Values estimated by a neural network for real and hypothetical materials:

- Bi2NiS4 in No. 12, Ni_Bi + Bi_Ni antisite pair, charge: 0: ML-r²SCAN+rVV10 energy to exchange two nearby atoms 1.57 eV